Properties predicted by machine learning for real and hypothetical materials:

With ML-r2SCAN on a learned potential's paths, we obtain for As migration by the interstitial mechanism in SrFeCuAs2 [I-4m2] (path: the easiest) a migration barrier of 0.35 eV.

Calculations on $\mathrm{Y_{Lu}}$ in cubic Ga$_5$Lu$_3$O$_{12}$ [Ia-3d] (growth conditions giving the lowest defect formation energy) with ML-r2SCAN with HSE06 band edges (remark: further charges may be stable) yield a formation energy (E$_F$ = E$_g$/2) of -0.03 eV.

With ML-HSE, we obtain for $\mathrm{Zr_{La}}$ in tetragonal ZnLaAsO [P4/nmm] (remark: further charges may be stable) a (-/0) charge transition level above the VBM of 1.35 eV.

With ML-r2SCAN+rVV10 on a learned potential's paths, we obtain for As migration by the vacancy mechanism in AgAsS2 [P21] (charge: 2, path: the easiest) a migration barrier of 0.74 eV.

With ML-r²SCAN, we obtain for ZrZn2 on α-Ga2O3(0001) an areal energy density of the interface of -2.80 J m-2.

Calculations on a TiPdGe/AlGaN$_2$(000-1) stack with ML-r²SCAN yield an areal energy density of the interface of 0.01 J m-2.

Calculations on the (132) face of tetragonal Al$_{13}$Zr$_5$Ge$_2$ [I4/m] with ML-r²SCAN yield a vacuum work function of 4.08 eV.

Calculations on the (100) face of monoclinic K$_2$Si$_2$S$_5$ [C2/c] with ML-r2SCAN+rVV10 yield an ionization potential (IP) of 5.44 eV.